Values estimated by a neural network for possibly hypothetical materials (not simulated directly):

ML-r2SCAN run on ReRuOsIr (Amm2) finished: cohesive energy of the solid = 7.46 eV per atom
ML-r2SCAN run on Ti2GaFeAu6 (P4/mmm) finished: cohesive energy of the solid = 3.96 eV per atom
ML-r²SCAN+rVV10 run on Mn(NO3)2 (Pa-3) finished: cohesive energy of the solid = 4.12 eV per atom
ML-r2SCAN run on RbCuGaBi2 (No. 119) finished: cohesive energy of the solid = 2.56 eV per atom
ML-r²SCAN+rVV10 run on ReRbO4F2 (No. 62) finished: cohesive energy of the solid = 4.77 eV per atom
ML-r2SCAN run on Ca2Sr2BeO5 (P21/m) finished: cohesive energy of the solid = 5.59 eV per atom
ML-r2SCAN run on Li3Pt5Rh5Ge5 (C2) finished: cohesive energy of the solid = 4.98 eV per atom
ML-r2SCAN run on C8H9NO4S (P222) finished: cohesive energy of the solid = 4.72 eV per atom
ML-r²SCAN+rVV10 run on BaLaRh (No. 15) finished: cohesive energy of the solid = 4.48 eV per atom
ML-r²SCAN+rVV10 run on Hg2Cu2ZrS5 (No. 12) finished: cohesive energy of the solid = 3.80 eV per atom
ML-r2SCAN run on LiGaTiGeO6 (No. 8) finished: cohesive energy of the solid = 5.41 eV per atom
ML-r2SCAN run on barium orthogermanate (No. 62) finished: cohesive energy of the solid = 5.45 eV per atom
ML-r2SCAN run on ordered Mg1.5Zn3.5Pt (No. 8) finished: cohesive energy of the solid = 2.57 eV per atom
ML-r²SCAN+rVV10 run on Zn2RhBO5 (P63/mmc) finished: cohesive energy of the solid = 5.01 eV per atom
ML-r2SCAN run on Ba2Ti5SO14 (No. 14) finished: cohesive energy of the solid = 6.31 eV per atom
ML-r²SCAN+rVV10 run on Y6BiK5 (No. 7) finished: cohesive energy of the solid = 2.82 eV per atom